# ML estimates (not first-principles results)

Calculations on P-6m2 InSe(0001) on Cmcm ZrTe5(010) with ML-r2SCAN+rVV10 (remark: this method failed a lab check) yield an interface separation energy of 0.20 J/m².

Calculations on the (21-31) surface of MnCo3Si4 (R3) with ML-r2SCAN meta-GGA yield a surface energy σ of 2.15 J/m².